Learned estimates of DFT results for possibly hypothetical materials (not calculations).

Crystal & Functional & Remark & Interfacial work of separation [J m-2] \\
\hline
δ-Ni₂Si (100)/cubic BaSnO₃ (100), lattice match 2 & ML-r2SCAN+rVV10 & this method failed a lab check & 2.41 \\